Cu3Sn in Pmm2 / ML-r²SCAN, quasi-harmonic to first order / αV/3 at 300 K (r2SCAN) 20 ppm/°C
YPd14In in P4/mmm / ML-PBEsol / bulk modulus 179 GPa
CuBSe2 in I-42d, B–Cu antisite pair, charge: 0 / ML-r2SCAN / total energy change on exchanging the positions of two nearby atoms 2.3 eV
iridium(111)/phosphorene monolayer contact / ML-r²SCAN+rVV10 / work of adhesion W_adh for rigid separation 3.4 J/m^2